README: all listed values are machine-learned estimates of what the stated method would give and should not be cited as calculations or measurements. Some random noise has been added.

For a system consisting of the Au(111)-on-B-terminated W₂B(001) interface carrying 7.6 atoms of carbon per square nanometre (remark: this method has passed no lab check, and failed one on pairs that react), the ML-predicted r2SCAN+rVV10 relaxed interfacial work of separation is 1.3 J/m^2.
Property: overall cluster binding energy (all species neutral, positive when more stable than the fully separated parts); system: the vacancy-dopant cluster SB2V in diamond cubic Si (Fd-3m); ML-predicted hybrid DFT (HSE06) value: 4.1 eV.
Modelling the niobium-platinum pair (Nb_Si–Pt_i) in zinc-blende Si0.5Ge0.5 (ordered mixed crystal) with ML-predicted hybrid DFT (HSE06), one finds that the binding energy (positive = bound) for neutral defects is about 2.1 eV.
Method: ML-predicted hybrid DFT (HSE06); property: binding energy (positive if they attract) (between neutral defects); structure: Ag on Si's site next to interstitial C in diamond cubic Si (Fd-3m); value: about 1.92 eV.
In the ML-predicted DFT (r2SCAN) description of the Ba(110)/VC(110) stack with phosphorus at 12.8 atoms per nm² between the layers (remark: not checked against measurements), the work of adhesion (energy per area to part the interface into relaxed surfaces, leaving the impurity where the energy is lower) is 0.8 J/m^2.
Checked the ML-predicted hybrid DFT (HSE06) neutral complex binding energy for a defect pair in 1L MoS₂ with a single platinum atom replacing Mo next to boron at a site normally held by Mo and got about 1.6 eV.
The table lists the ML-predicted hybrid DFT (HSE06) complex binding energy (neutral defects, isolated defects minus complex) for a vacancy of O next to C on Sn's site in alpha-SnO (P4/nmm) as about 1.2 eV.
ML-predicted hybrid DFT (HSE06) | Mg on Ge's site next to interstitial Nb in zinc-blende SiGe (F-43m, an ordered alloy) | binding energy (positive if they attract) (between neutral defects) | 1.8 eV
Property: binding energy (neutral defects, energy cost of separating the pair); system: a vacancy of La next to Bi on Al's site in rhombohedral LaAlO3 (R-3c); ML-predicted hybrid DFT (HSE06) value: 4.9 eV.
The association energy for neutral pair from neutral constituents (positive means attraction) obtained with ML-predicted hybrid DFT (HSE06) for Zn on Al's site next to interstitial Na in theta-Al2O3 (C2/m) is about 6.2 eV.
